Surrogate-model predictions

crystal	symmetry	system	method	remark	result
quartz (SiO2)	P3_221, #154	Sc-for-Si substitution neighboring a Ge-for-Si substitution	ML-predicted HSE06	shallow levels aren't counted	trap depth E_c − E_t (+/0) 7.42 eV
GaN	-	Cd-for-Ga substitution neighboring an Ag-for-Ga substitution	estimated HSE06	shallow levels aren't counted	trap depth E_c − E_t (2-/3-) 0.93 eV